ML-DFT (r2SCAN) predicts that NiCoZr4Te2 (space group Pm) has a transverse sound velocity of 2.71 km s⁻¹.